Estimated by a model fitted to DFT

{"formula": "alpha-alumina", "sg": "No. 167", "case": "copper–vacancy complex (Cu_i–V_Al)", "xc": "ML-estimated HSE06", "remark": "shallow levels aren't counted", "trap level Et − Ev (0/+) [eV]": 1.1}
{"formula": "SiC", "sg": "P63mc", "case": "Mg migration by the vacancy mechanism, 4H, on Si's site, paired with a vacancy of Si, charge -1", "xc": "ML-estimated HSE06", "migration barrier [eV]": 4.49}
{"formula": "β-Ga2O3", "sg": "C2/m", "case": "La on Ga's site next to Se on O's site", "xc": "ML-HSE06", "remark": "shallow levels aren't counted", "trap depth Ec − Et (0/2+) [eV]": 2.55}
{"formula": "IGZO", "sg": "No. 10", "case": "silicon–oxygen complex (Si_O–O_Zn), chemically ordered alloy", "xc": "ML-HSE06", "binding energy of the complex (Fermi energy at mid-gap, isolated defects minus complex) [eV]": 4.59}
{"formula": "wurtzite gallium nitride", "sg": "No. 186", "case": "strontium–aluminum complex (Sr_Ga–Al_Ga)", "xc": "estimated HSE06", "remark": "shallow levels aren't counted", "donor ionization energy (0/+) [eV]": 2.95}
{"formula": "diamond cubic silicon", "case": "vanadium interstitial complexed with a silver substitutional", "xc": "estimated HSE06", "binding energy of the complex (neutral defects, isolated defects minus complex) [eV]": 2.04}
{"formula": "zinc-blende SiGe", "sg": "F-43m", "case": "La on Ge's site next to La on Si's site, an ordered alloy", "xc": "estimated HSE06", "remark": "shallow levels aren't counted", "trap level Et − Ev (2-/-) [eV]": 1.07}
{"formula": "monoclinic hafnium oxide", "sg": "No. 14", "case": "copper–silver complex (Cu_i–Ag_Hf)", "xc": "ML-predicted HSE06", "binding energy of the complex (neutral defects, isolated defects minus complex) [eV]": 6.79}
{"formula": "rutile (titanium dioxide)", "case": "sodium–aluminum complex (Na_Ti–Al_Ti)", "xc": "estimated HSE06", "remark": "shallow levels aren't counted", "trap depth Ec − Et (2-/-) [eV]": 2.83}
{"formula": "cubic boron nitride", "case": "tungsten–sulfur complex (W_B–S_N)", "xc": "surrogate HSE06", "remark": "shallow levels aren't counted", "trap level Et − Ev (3+/4+) [eV]": 0.92}
{"formula": "zirconium silicate", "sg": "No. 141", "case": "hydrogen–beryllium complex (H_i–Be_Si)", "xc": "ML-estimated HSE06", "remark": "shallow levels aren't counted", "trap level Et − Ev (+/2+) [eV]": 0.07}
{"formula": "CaF2", "sg": "Fm-3m", "case": "As migration by the interstitial mechanism, fluorite-type, charge +5", "xc": "estimated r2SCAN", "migration barrier [eV]": 2.72}
{"formula": "cubic Y2O3", "sg": "Ia-3", "case": "interstitial Mn next to interstitial Na", "xc": "ML-estimated HSE06", "binding energy of the complex (Mn_i′ + Na_i^{•} ⇌ (Mn_i–Na_i)^{×}, isolated defects minus complex) [eV]": 0.55}
{"formula": "bixbyite indium oxide", "case": "beryllium–vacancy complex (Be_i–V_In)", "xc": "estimated HSE06", "remark": "shallow levels aren't counted", "acceptor ionization energy (-/0) [eV]": 1.21}
{"formula": "low quartz (silica)", "case": "vacancy–tin complex (V_O–Sn_Si)", "xc": "ML-HSE06", "binding energy of the complex (Sn_Si′ + V_O′ ⇌ (Sn_Si–V_O)′′, isolated defects minus complex) [eV]": 2.14}
{"formula": "GeO2", "sg": "P3121", "case": "C migration by the interstitial mechanism, α-quartz, charge 0", "xc": "surrogate HSE06", "migration barrier [eV]": 2.39}